AuCoY2 [P-1] by ML-r2SCAN meta-GGA => Drude plasma frequency 2.1 eV